Task: estimate the ML-r2SCAN meta-GGA result for HfMnSi [Pnma].
Answer: shear modulus G 105 GPa